Machine-learning estimates, not calculations

Formula	Theory	Remark	Work of separation [J/m²]
ZrC(100) (Fm-3m) on LaSn3(100) (Pm-3m)	surrogate r2SCAN+rVV10	-	2.18
WN(10-10) (P-6m2) on Pd3Sn(111) (Pm-3m)	surrogate r2SCAN+rVV10	-	1.45
NbBO4(100) (I4_1/amd) on LiRhO2(0001) (R-3m)	surrogate r2SCAN+rVV10	-	1.16
Nb3B4(001) (Immm) on Si(110) (Fd-3m)	surrogate r2SCAN+rVV10	this method failed a lab check: work of separation	3.88
Mg2Ge(110) (Fm-3m) on Rb2Se(110) (Fm-3m)	surrogate r2SCAN+rVV10	-	0.68
YZn(111) (Pm-3m) on SrBi2O4(100) (C2/m)	surrogate r2SCAN+rVV10	this method failed a lab check: work of separation	1.31
C2/m Ni3Sn4(100) on Fm-3m ScAs(100)	surrogate r2SCAN+rVV10	-	1.96
P-1 In4Sn3O12(100) on F-43m ZnS(110)	surrogate r2SCAN+rVV10	-	0.85
Sr2Ru3O10(100) (C2/m) on W(100) (Im-3m)	surrogate r2SCAN+rVV10	-	3.89
Pnnm FeAs2(101) on P42/mnm SnO2(100)	surrogate r2SCAN+rVV10	-	1.17
Fm-3m ScB12(110) on Pm-3m BaSnO3(110)	surrogate r2SCAN+rVV10	this method failed a lab check: work of separation	3.21
Cmcm ScSi(111) on Pnma Sr2Sn(100)	surrogate r2SCAN+rVV10	this method failed a lab check: work of separation	1.03
PbF2(110) (Fm-3m) on Gd2Sn2O7(110) (Fd-3m)	surrogate r2SCAN+rVV10	-	0.84
Nb6C5(021) (C2/m) on Cu2GeTe3(121) (Imm2)	surrogate r2SCAN+rVV10	-	1.92
Fm-3m DyH2(110) on Pnma MoO3(100)	surrogate r2SCAN+rVV10	this method failed a lab check: work of separation	2.56
Ag2BaSnSe4(001) (I222) on GeAsSe(001) (Pnna)	surrogate r2SCAN+rVV10	-	0.28
Pm-3m Sc3InN(110) on Pm-3m TbHg(110)	surrogate r2SCAN+rVV10	-	2.15
Ba2HfS4(001) (I4/mmm) on BeSe(100) (F-43m)	surrogate r2SCAN+rVV10	-	1.34
CoSi2(111) (Fm-3m) on PdCoO2(01-12) (R-3m)	surrogate r2SCAN+rVV10	-	2.37
Zr2Se(100) (Pnnm) on LaAlO3(110) (Pm-3m)	surrogate r2SCAN+rVV10	this method failed a lab check: work of separation	1.21
Fe3Si(100) (Fm-3m) on Al2O3(100) (C2/m)	surrogate r2SCAN+rVV10	this method failed a lab check: work of separation	1.73
Fm-3m Ac(111) on Pm-3m Sr3SnO(110)	surrogate r2SCAN+rVV10	-	0.82
LaZn5(10-10) (P6/mmm) on SrHg(100) (Pm-3m)	surrogate r2SCAN+rVV10	-	1.93
LaPt2(110) (Fd-3m) on TaN(100) (Fm-3m)	surrogate r2SCAN+rVV10	-	2.15
LaPt2(111) (Fd-3m) on PaAs(100) (Fm-3m)	surrogate r2SCAN+rVV10	-	2.36
Mo3Si(111) (Pm-3n) on Zn(0001) (P6_3/mmc)	surrogate r2SCAN+rVV10	-	3.32
PtCoO2(0001) (R-3m) on Co2FeAl(110) (Fm-3m)	surrogate r2SCAN+rVV10	-	5.74
BeO(10-10) (P6_3mc) on NiO(100) (Fm-3m)	surrogate r2SCAN+rVV10	-	0.98
C2/c LuNbO4(110) on Pm-3m RbCaF3(100)	surrogate r2SCAN+rVV10	-	1.26
Pt(110) (Fm-3m) on CsPbBr3(110) (Pm-3m)	surrogate r2SCAN+rVV10	this method failed a lab check: work of separation	1.06
Ta2N(0001) (P-31m) on HfB2(10-11) (P6/mmm)	surrogate r2SCAN+rVV10	-	4.96
BaPd(010) (Cmcm) on NbBO4(110) (I4_1/amd)	surrogate r2SCAN+rVV10	this method failed a lab check: work of separation	1.07